Surrogate-model predictions

film of PrH2(111) on ScPO4(100); estimated r2SCAN+rVV10 (remark: this method failed a lab check: work of separation); interfacial work of separation: 0.95 J/m2
film of TiAl3(001) on YGe(001); estimated r2SCAN+rVV10; interfacial work of separation: 2.23 J/m2
film of Ni3N(0001) on CoAl(111); estimated r2SCAN+rVV10; interfacial work of separation: 4.4 J/m2
film of FePt(101) on SnTe(110); estimated r2SCAN+rVV10 (remark: this method failed a lab check: work of separation); interfacial work of separation: 1.5 J/m2
I4/mmm Gd2BiO2(101) on I4/mmm In(101); estimated r2SCAN+rVV10; interfacial work of separation: 0.7 J/m2
film of Ti5Se4(110) on Pt2Ge(10-11); estimated r2SCAN+rVV10; interfacial work of separation: 1.91 J/m2
Sn(100) on WSi2(110); estimated r2SCAN+rVV10 (remark: this method has passed no lab check, and failed one on pairs that react); interfacial work of separation: 1.76 J/m2
R-3m PdCoO2(0001) on P3121 AlPO4(10-10); estimated r2SCAN+rVV10 (remark: this method failed a lab check: work of separation); interfacial work of separation: 1.26 J/m2
film of ZrMo2(111) on Mo2GaC(0001); estimated r2SCAN+rVV10; interfacial work of separation: 6.33 J/m2
film of hexagonal GaN(10-10) on RbAlF4(001); estimated r2SCAN+rVV10; interfacial work of separation: 0.25 J/m2
film of TmAu(110) on TiAl(110); estimated r2SCAN+rVV10; interfacial work of separation: 2.38 J/m2
film of CuTe(001) on Si(111); estimated r2SCAN+rVV10 (remark: this method failed a lab check: work of separation); interfacial work of separation: 1.03 J/m2